ErO6TeV (P-31c)'s ML-estimated a-axis length is 7.49 Å.